Surrogate-model predictions for real and hypothetical materials

## Rb₈HfSe₆O₂₄ (space group C2/m)
ML-r2SCAN shifted to the HSE06 gap results
ideal solar cell efficiency for a 0.5 μm thick absorber with direct absorption only: 0.0 %

## Rb2FeGeO4 (space group I-4)
ML-r2SCAN+U shifted to the HSE06 gap results
ideal solar cell efficiency for a 0.5 μm thick absorber with direct absorption only: 1.2 %

## Ca6Sb3N (space group R-3)
ML-r2SCAN+rVV10 shifted to the HSE06 gap results
ideal solar cell efficiency for a 0.5 μm thick absorber with direct absorption only: 24.3 %

## K₂Gd₂Ni₂Ge₂O₉ (space group P1̄)
ML-r2SCAN shifted to the HSE06 gap results
ideal solar cell efficiency for a 0.5 μm thick absorber with direct absorption only: 1.0 %

## CsNbSBr₄ (space group C2)
ML-r2SCAN+rVV10 shifted to the HSE06 gap results
ideal solar cell efficiency for a 0.5 μm thick absorber with direct absorption only: 5.7 %

## RaCrSn(PO₄)₃ (space group R3̄)
ML-r2SCAN+U shifted to the HSE06 gap results
ideal solar cell efficiency for a 0.5 μm thick absorber with direct absorption only: 0.1 %

## PSF (space group P3m1)
ML-r2SCAN shifted to the HSE06 gap + spin-orbit coupling results
ideal solar cell efficiency for a 0.5 μm thick absorber with direct absorption only: 1.2 %

## NaAc(OH)₄ (space group P2₁2₁2₁)
ML-r2SCAN shifted to the HSE06 gap results
ideal solar cell efficiency for a 0.5 μm thick absorber with direct absorption only: 0.0 %

## Si₁₃H₉FO₃ (space group P1̄)
ML-r2SCAN+rVV10 shifted to the HSE06 gap results
ideal solar cell efficiency for a 0.5 μm thick absorber with direct absorption only: 10.2 %

## Li₂HfBr₃Cl₃ (space group P3̄1m)
ML-r2SCAN+rVV10 shifted to the HSE06 gap results
ideal solar cell efficiency for a 0.5 μm thick absorber with direct absorption only: 0.0 %

## C6H11I3N2 (space group P-1)
ML-r2SCAN+rVV10 shifted to the HSE06 gap results
ideal solar cell efficiency for a 0.5 μm thick absorber with direct absorption only: 16.5 %

## ZnP2 (space group C2/c)
ML-r2SCAN shifted to the HSE06 gap results
ideal solar cell efficiency for a 0.5 μm thick absorber with direct absorption only: 17.5 %

## K₂MgZr₆SiO₁₆ (space group C2/m)
ML-r2SCAN shifted to the HSE06 gap results
ideal solar cell efficiency for a 0.5 μm thick absorber with direct absorption only: 0.0 %

## Ra₂TeSeO₆ (space group P2₁2₁2)
ML-r2SCAN shifted to the HSE06 gap results
ideal solar cell efficiency for a 0.5 μm thick absorber with direct absorption only: 0.0 %

## KCeHgTe₂Se (space group Cmcm)
ML-r2SCAN+rVV10 shifted to the HSE06 gap results
ideal solar cell efficiency for a 0.5 μm thick absorber with direct absorption only: 16.2 %

## AlNS₂Br₄ (space group Pnma)
ML-r2SCAN+rVV10 shifted to the HSE06 gap results
ideal solar cell efficiency for a 0.5 μm thick absorber with direct absorption only: 6.0 %